Crystal & Space group & System & Functional & Remark & Result \\
\hline
Ba₅Ho₈Zn₄O₂₁ & P1̄, #2 & - & ML-r2SCAN & - & hole mass 2.24 m_e \\
LaAlO3/CaZr0.5Ti0.5O3 on YAlO3(001) & - & - & an ML model of a dielectric-dependent hybrid + SOC & this method failed a lab check & hole barrier from the first layer into the second 0.11 eV \\
amorphous Al-La-Si-Y-O (cation ratio Al:La:Si:Y = 49:24:15:12) & - & - & ML-r2SCAN & a learned potential made the glass & formation energy -3.35 eV/atom \\
Ni & P6/mmm, #191 & dilute Ru solute & ML-r2SCAN & - & heat of solution from its element 0.50 eV \\
La₂IrAgIn & P2₁/m, #11 & - & ML-r2SCAN & - & predicted band gap 0.00 eV \\
TaNbAu & P4/nmm, #129 & - & ML-r2SCAN & - & predicted band gap 0.00 eV \\
Sr2Pd2Au15 & R-3m & - & ML-r2SCAN & - & plasma frequency 4.79 eV \\
Mo₂₀FeSi₄₂ & P2, #3 & (101̄) facet & ML-r2SCAN & - & work function 4.50 eV \\
CaMnSb₂ & P4/nmm, #129 & neutral vacancy on the Mn sublattice, μ_Mn at the Mn-rich limit & ML-r2SCAN & - & formation energy 0.80 eV \\
Na₄Y₃US₈ & R3̄m, #166 & neutral vacancy on the S sublattice, μ_S at the S-rich limit & ML-r2SCAN & - & formation energy 5.03 eV \\
K₃LiHf₂S₆ & C2/m, #12 & - & ML-HSE06 & - & predicted band gap 2.95 eV \\
Sr₂Al₂Sn₄Pd₆Pt₃ & P6/m, #175 & - & ML-r2SCAN & - & plasma frequency 3.65 eV \\
Y₃PuGe₃ & C2, #5 & - & ML-r2SCAN & - & shear modulus 46.6 GPa \\
amorphous Hf36La33Ta26Al5 oxide & - & - & ML-r²SCAN+rVV10 & a learned potential made the glass & formation energy -3.57 eV/atom \\
TaS₂/MoS₂ monolayer junction & - & - & ML-r²SCAN+rVV10 & - & unrelaxed work of separation 0.32 J/m² \\
tetragonal Bi₂O₂Se(101)/cubic MgSe(100) heterointerface & - & - & ML-r²SCAN+rVV10 with HSE06 band edges & - & valence offset (film less substrate) -0.32 eV \\
Mg₅GeH₂Se₆S₂ & Imm2, #44 & - & ML-HSE06 & - & predicted band gap 2.13 eV \\
Y₂MgTiN & P4/mmm, #123 & (103) facet & ML-r2SCAN & - & surface energy 1.40 J/m² \\
Na on top of GaN(0001) & - & - & ML-r²SCAN with HSE06 band edges & this method failed a lab check & electron barrier 0.36 eV \\
amorphous W-Al-Sr-O (cation ratio W:Al:Sr = 54:24:22) & - & - & ML-r²SCAN+rVV10 & a learned potential made the glass & density 5.18 g/cm³ \\
Ga₀.₆₈₇₅In₀.₃₁₂₅As/Ge heterostructure, pseudomorphic on In₀.₀₆₂₅Al₀.₈₇₅Ga₀.₀₆₂₅As(001) & - & - & ML-HSE06 + SOC & this method failed a lab check & hole barrier from the first layer into the second -0.45 eV \\
Cs₂BaTiSe₅ & Pnma, #62 & - & ML-HSE06 & - & electronic permittivity 4.83 \\
Ti₃N₅ & Cmcm, #63 & - & ML-r2SCAN & - & formation energy -1.29 eV per atom \\
Y₄NiTe & Pnma, #62 & - & ML-r2SCAN & - & predicted band gap 0.00 eV \\
Ni(001)/rhombohedral perovskite-type LaAlO₃(112̄0) interface & - & - & ML-r²SCAN+rVV10 with HSE06 band edges & - & electron barrier 1.64 eV \\
HgBa2O3 & C2/m & temperature: 300 & ML-r2SCAN & - & mean lattice thermal conductivity with one isotope of each element at 300 K by the Boltzmann equation in r2SCAN 2.69 W/(m K) \\
Ga₀.₅Al₀.₅As/Ga₀.₀₆₂₅Al₀.₉₃₇₅As heterostructure, pseudomorphic on GaAs(001) & - & - & ML-HSE06 + SOC & this method failed a lab check & hole barrier from the first layer into the second 0.26 eV \\
CdS/InAs0.375P0.625 on GaSb(001) & - & - & ML-HSE06 + SOC & this method failed a lab check & hole barrier from the first layer into the second -0.99 eV \\
Na₂CuAsS₄ & I4̄2m, #121 & (102) facet & ML-r2SCAN & - & surface energy 0.28 J/m² \\
amorphous Si-Ta-Y-Ti-O (cation ratio Si:Ta:Y:Ti = 62:19:17:2) & - & - & ML-r2SCAN & a learned potential made the glass & formation energy -3.06 eV/atom \\
GaAs/GaAs₀.₅₆₂₅P₀.₃₁₂₅Sb₀.₁₂₅ heterostructure, pseudomorphic on GaP(001) & - & - & ML-HSE06 + SOC & this method failed a lab check & electron barrier from the first layer into the second -0.02 eV \\
ZrSnO₄ & I4₁md, #109 & neutral vacancy on the O sublattice, μ_O at the O-rich limit & ML-r2SCAN & - & formation energy 4.83 eV \\